Surrogate-model predictions for materials that may not exist (not calculations).

* NiAuAs in P-3m1, trigonal: ML-r2SCAN plasmonic figure of merit −ε′/ε″ at 633 nm 0.22
* Zr2YIr in P4/mmm, tetragonal: ML-r2SCAN plasmonic figure of merit −ε′/ε″ at 633 nm 0.17
* Y2Pd5Ir2In in P4/mbm, tetragonal: ML-r2SCAN plasmonic figure of merit −ε′/ε″ at 633 nm 0.09
* MgV5Nb4 in P4/mmm, tetragonal: ML-r2SCAN plasmonic figure of merit −ε′/ε″ at 633 nm 0.10
* SrLaTa4 in F-43m, cubic: ML-r2SCAN plasmonic figure of merit −ε′/ε″ at 633 nm 0.24
* Ca2Ir3AuB4 in P-4m2: ML-r2SCAN plasmonic figure of merit −ε′/ε″ at 633 nm 0.15
* Y2Zr3Rh4 in P4_12_12, tetragonal: ML-r2SCAN plasmonic figure of merit −ε′/ε″ at 633 nm 0.04
* SnNi5Ba4 in P4/mmm: ML-r2SCAN plasmonic figure of merit −ε′/ε″ at 633 nm 0.11
* Sc2IrZn in Fm-3m, cubic: ML-r2SCAN plasmonic figure of merit −ε′/ε″ at 633 nm 0.09
* MgGaPtZn in F-43m, cubic: ML-r2SCAN plasmonic figure of merit −ε′/ε″ at 633 nm 0.17
* AlGa5Co4Cu5Pd in Cmmm, orthorhombic: ML-r2SCAN plasmonic figure of merit −ε′/ε″ at 633 nm 0.24
* Pu2CuFe3 in P63/mmc: ML-r2SCAN plasmonic figure of merit −ε′/ε″ at 633 nm 0.09